# Learned estimates of DFT results for known or invented materials (not first-principles results)

| Compound | Symmetry | Case | Functional | Remark | Result |
|---|---|---|---|---|---|
| R3m MoS2(0001) on Pc Ag2ZnSiS4(010) | - | - | ML-r2SCAN+rVV10 | this method failed a lab check | ideal work of separation (W_sep) 0.3 J m-2 |
| Al2Ge3N6(11-20) surface | R-3c | - | ML-r2SCAN+rVV10 | - | ionization energy 5.8 eV |
| AlH2SBr3 | P1 | - | ML-r2SCAN+rVV10 | - | predicted band gap E_g 4.8 eV |
| amorphous Si67Sc33 oxide | - | - | an ML model of a learned potential | - | mass density 2.6 g/cm^3 |
| WY2O6 | P212121 | F substituting for O (FO) | ML-r2SCAN with HSE06 band edges | further charges may be stable | E(0/+) - E_VBM 4.0 eV |
| Pt2Co(10-10) surface | P63mc | - | ML-DFT-r2SCAN | - | vacuum work function 5.2 eV |
| InSe(0001) [P63/mmc] with an orthorhombic CrB4(001) overlayer | - | - | ML-r2SCAN+rVV10 | this method failed a lab check | ideal work of separation (W_sep) 0.6 J m-2 |
| Ta6TlFe6 | Pnma | Fe and Tl on each other's sites, charge: 0 | ML-DFT-r2SCAN | - | formation energy of a close antisite pair 0.9 eV |